Estimates from a network trained on simulations for possibly hypothetical materials (not simulated directly)

## YTlSe₂ (#166)
ML-r2SCAN and r2SCAN+rVV10 results
ionic contribution to the dielectric constant: 13.4

## CrNiNaF₆ (#163)
ML-r2SCAN+U and HSE06 results
ionic contribution to the dielectric constant: 2.62

## Mg₂AlPPtO₈ (#12)
ML-DFT-r2SCAN results
ionic contribution to the dielectric constant: 5.0

## Bi₂S₃ (bismuth sulphide) (#164)
ML-r2SCAN and r2SCAN+rVV10 results
ionic contribution to the dielectric constant: 40.1

## Pr3Sb5O12 (I-43m)
ML-DFT-r2SCAN results
ionic contribution to the dielectric constant: 14.3

## Tl₂PbCuBr₆O₁₂ (#69)
ML-r2SCAN and HSE06 results
ionic contribution to the dielectric constant: 8.7

## WMo3S8 (P-6m2)
ML-r2SCAN and r2SCAN+rVV10 results
ionic contribution to the dielectric constant: 0.084

## CdSiAsP (Cc)
ML-DFT-r2SCAN results
ionic contribution to the dielectric constant: 2.35

## ordered Hf₀.₅Zr₀.₅S₃ (#6)
ML-r2SCAN and r2SCAN+rVV10 results
ionic contribution to the dielectric constant: 2.84

## BCr2VO6 (R3)
ML-r2SCAN+U and HSE06 results
ionic contribution to the dielectric constant: 6.1

## CaNb₂O₉P₂ (#62)
ML-r2SCAN+U and HSE06 results
ionic contribution to the dielectric constant: 7.4

## HfSn₃O₈ (#71)
ML-DFT-r2SCAN results
ionic contribution to the dielectric constant: 9.5